# ML estimates for possibly hypothetical materials (not simulated directly)

When BaTi6NiSn5S22 (No. 63) is calculated with ML-r2SCAN, the volume per atom is 22.1 Å³/atom.